Estimates for ideal, clean interfaces

[estimated r2SCAN+rVV10] CdSe(111)A [F-43m] deposited on Cr2O3(0001) [R-3c]: work of separation per unit area = 0.8 J m-2